ML-r²SCAN+U and PBEsol+U gives Sr2NiWO6 in C2/m a total IR intensity of 9929 km/mol.

ML-r²SCAN+U and HSE06 gives MnCO3 in R-3c a total IR intensity of 4114 km/mol.

ML-r²SCAN+rVV10 and r²SCAN gives BiOF in Pnma a total IR intensity of 2146 km/mol.

ML-r²SCAN and HSE06 predicts that Ba2PaAmO6 in R-3m has a total IR intensity of 9904 km/mol.

ML-r2SCAN predicts that KRbZn3Te4 in P1 has a total IR intensity of 1018 km/mol.

ML-r2SCAN predicts that CaAgScF6 in P4_2nm has a total IR intensity of 2865 km/mol.

ML-r2SCAN predicts that Sm2SnO5 in Pnma has a total IR intensity of 6418 km/mol.

ML-r²SCAN+U and HSE06 predicts that PtMnF6 in R-3 has a total IR intensity of 1815 km/mol.

ML-PBEsol+U gives Rb2NbCl3F3 in C2/m a total IR intensity of 1853 km/mol.

ML-r²SCAN+rVV10 and r²SCAN predicts that Rb2SrTe3 in P-3m1 has a total IR intensity of 519 km/mol.

ML-r²SCAN+rVV10 and r²SCAN predicts that ZrP2O7 in Fddd has a total IR intensity of 11416 km/mol.

ML-r2SCAN predicts that CaSbF7 in P-1 has a total IR intensity of 1964 km/mol.

ML-r2SCAN predicts that Lu2SiO5 in Pnma has a total IR intensity of 6118 km/mol.

ML-r2SCAN predicts that CaCdH4 in Cmc2_1 has a total IR intensity of 9682 km/mol.

ML-r2SCAN predicts that Sr2BiSbO6 in P21/c has a total IR intensity of 9585 km/mol.

ML-r2SCAN gives ScTiTaS6 in P4_2nm a total IR intensity of 13341 km/mol.

ML-r²SCAN and HSE06 predicts that SrNpF7 in P2_1 has a total IR intensity of 2534 km/mol.

ML-r²SCAN and PBEsol+U predicts that AgMo2Se2S4 in Cm has a total IR intensity of 398 km/mol.

ML-r²SCAN and HSE06 gives Ta4As3PAu8O28 in P-3 a total IR intensity of 36072 km/mol.

ML-PBEsol+U gives Rb2Ti4H3F21 in Ibam a total IR intensity of 19961 km/mol.

ML-r²SCAN+rVV10 and r²SCAN gives Sr3In2Ga5P9 in Cc a total IR intensity of 7502 km/mol.

ML-r²SCAN+U and PBEsol+U predicts that In3Co4BiO12 in Pnnm has a total IR intensity of 13988 km/mol.

ML-r²SCAN+rVV10 and r²SCAN predicts that GaI4As2H4Cl3 in C2/c has a total IR intensity of 3567 km/mol.

ML-r²SCAN+U and HSE06 predicts that CuPbF6 in R-3 has a total IR intensity of 2024 km/mol.